Estimates for ideal, clean interfaces

1. Rb₂Se(110)/BiInO₃(110) interface: estimated r²SCAN+rVV10 work of separation per unit area 0.78 J/m²
2. GeO₂(101) (rutile type)/Co(0001) interface: estimated r²SCAN+rVV10 (remark: this method failed a lab check: a work of adhesion's change between two substrates) interface separation energy 1.97 J/m²
3. SiC(101̄0) (4H type)/V(110) interface: estimated r²SCAN+rVV10 (remark: this method failed its lab check) interface separation energy 4.53 J/m²
4. TiNiSn(110)/AgLaOS(102) interface: estimated r²SCAN+rVV10 work of separation per unit area 1.82 J/m²
5. Ti₃AlN(110)/Nb₂Se(001) interface: estimated r²SCAN+rVV10 work of separation per unit area 2.67 J/m²
6. TaSi₂(0001)/As₂S₃(010) interface: estimated r²SCAN+rVV10 (remark: this method failed a lab check: work of separation) work of separation per unit area 1.35 J/m²
7. Pbcn Rh2S3(100) on P63/mmc SrAgP(10-10): estimated r²SCAN+rVV10 work of separation per unit area 1.16 J/m²
8. Cs(110)/YH₂(111) interface: estimated r²SCAN+rVV10 work of separation per unit area 0.34 J/m²
9. TaSb₂(101̄)/Bi₂MgO₆(101) interface: estimated r²SCAN+rVV10 (remark: this method failed a lab check: work of separation) work of separation per unit area 2.48 J/m²
10. Fm-3m BaSe(100) on Pnma GeS(001): estimated r²SCAN+rVV10 work of separation per unit area 0.32 J/m²
11. KNO₃(112̄0)/CaCN₂(011̄2) interface: estimated r²SCAN+rVV10 work of separation per unit area 0.5 J/m²
12. TiH₂(112)/LaTe(100) interface: estimated r²SCAN+rVV10 work of separation per unit area 1.44 J/m²
13. LuMg(110)/TlCl(100) interface: estimated r²SCAN+rVV10 (remark: this method failed a lab check: work of separation) work of separation per unit area 0.55 J/m²
14. Fm-3m BaF2(111) on F-43m ZnS(100): estimated r²SCAN+rVV10 work of separation per unit area 0.7 J/m²
15. Ti₅Si₄(100)/CuScS₂(112̄0) interface: estimated r²SCAN+rVV10 (remark: this method failed a lab check: work of separation) work of separation per unit area 2.07 J/m²
16. TiAl₃(001)/YH₂(110) interface: estimated r²SCAN+rVV10 work of separation per unit area 1.83 J/m²
17. Pm-3m ThTe(110) on Fm-3m TiN(100): estimated r²SCAN+rVV10 work of separation per unit area 1.27 J/m²
18. ScSe(100)/ilmenite-type CaSnO₃(0001) interface: estimated r²SCAN+rVV10 (remark: this method failed a lab check: work of separation) work of separation per unit area 0.76 J/m²
19. TaAs₂(201̄)/Li₂S(110) interface: estimated r²SCAN+rVV10 (remark: this method failed a lab check: work of separation) work of separation per unit area 0.57 J/m²
20. TiRe(100)/Ti₅Al₂C₃(0001) interface: estimated r²SCAN+rVV10 work of separation per unit area 5.05 J/m²
21. fcc Co(110)/SrTl(110) interface: estimated r²SCAN+rVV10 work of separation per unit area 2.21 J/m²
22. ScNiSb(110)/TaRuSb(110) interface: estimated r²SCAN+rVV10 work of separation per unit area 3.83 J/m²
23. Ag₃AsS₄(110)/Ba₃P₁₄(010) interface: estimated r²SCAN+rVV10 work of separation per unit area 0.67 J/m²
24. MgBe₂N₂(0001)/PtS(101) interface: estimated r²SCAN+rVV10 work of separation per unit area 0.7 J/m²